Surrogate-model predictions

ML-predicted HSE06 run on θ-Al2O3 (space group C2/m), Li on Al's site next to a vacancy of O (remark: shallow levels aren't counted) finished: transition level for 0/-2 relative to the VBM = 4.73 eV